ML-r2SCAN+rVV10 gives Ba4Te3Se (No. 25) a second-order elastic constant C13 of 22 GPa. ML-r2SCAN+U gives Ba2CuVO6 (No. 119) a second-order elastic constant C13 of 54 GPa. ML-r2SCAN meta-GGA predicts that Mg4Au3Sn (R-3m) has a second-order elastic constant C13 of 48 GPa. ML-r2SCAN meta-GGA predicts that Al4Ga4Ag3P20Au (No. 1) has a second-order elastic constant C13 of 41 GPa. ML-r2SCAN meta-GGA gives LaBi3Ge5HBO17 (P1) a second-order elastic constant C13 of 48 GPa. ML-r2SCAN+U gives ZnNiPtO4 (No. 74) a second-order elastic constant C13 of 145 GPa. ML-r2SCAN meta-GGA gives Mg2Zn17 (No. 166) a second-order elastic constant C13 of 55 GPa. ML-r2SCAN meta-GGA gives TmFe2Ge6Ru4 (P6/mmm) a second-order elastic constant C13 of 94 GPa. ML-r2SCAN meta-GGA gives SrAl18Zn8Pd (No. 123) a second-order elastic constant C13 of 60 GPa. ML-r2SCAN meta-GGA gives FeAgMg6 (P4/mmm) a second-order elastic constant C13 of 46 GPa. ML-r2SCAN+U gives Sr2SiF8 (No. 12) a second-order elastic constant C13 of 47 GPa. ML-r2SCAN+U predicts that TaAl2Co2SbO12 (No. 4) has a second-order elastic constant C13 of 147 GPa. ML-r2SCAN meta-GGA predicts that YMg2 (No. 194) has a second-order elastic constant C13 of 24 GPa. ML-r2SCAN meta-GGA predicts that Y2Zr6O15 (No. 38) has a second-order elastic constant C13 of 118 GPa. ML-r2SCAN meta-GGA gives Ti3V7IO17 (Pc) a second-order elastic constant C13 of 114 GPa. ML-r2SCAN meta-GGA gives LaYAu2 (No. 38) a second-order elastic constant C13 of 66 GPa. ML-r2SCAN meta-GGA gives MnCoP6 (No. 12) a second-order elastic constant C13 of 62 GPa. ML-r2SCAN meta-GGA gives Rh4AuAl5 (P4/mmm) a second-order elastic constant C13 of 149 GPa. ML-r2SCAN meta-GGA predicts that Hf3SnO8 (I-42m) has a second-order elastic constant C13 of 97 GPa. ML-r2SCAN meta-GGA gives Zn5GaCu4 (No. 123) a second-order elastic constant C13 of 112 GPa. ML-r2SCAN meta-GGA gives Ca4Cu2ZnSn5 (No. 6) a second-order elastic constant C13 of 32 GPa. ML-r2SCAN+rVV10 gives phosphoric acid (H3PO4) (No. 14) a second-order elastic constant C13 of 12 GPa. ML-r2SCAN meta-GGA predicts that Ti3Nb16Mo20Au (No. 123) has a second-order elastic constant C13 of 149 GPa. ML-r2SCAN meta-GGA gives TmCo2B2 (No. 139) a second-order elastic constant C13 of 89 GPa.